Rough figures, taken from calculations and perturbed at random

{"formula": "HfZrO4", "sg": "Pc", "case": "complex of one W atom in place of a host Hf atom and Mg on the Hf sublattice at nearest-neighbour separation, an ordered alloy", "xc": "approximate HSE06", "energy lowering upon pairing, Mg_Hf(-2) + W_Hf(0) → Mg_Hf–W_Hf(-2) [eV]": -0.35}
{"formula": "c-Si", "case": "1NN complex of a single S atom replacing Si with one Zn atom in place of a host Si atom", "xc": "approximate HSE06", "binding energy (positive if they attract) (S_Si(+1) + Zn_Si(-1) → S_Si–Zn_Si(0)) [eV]": 2.43}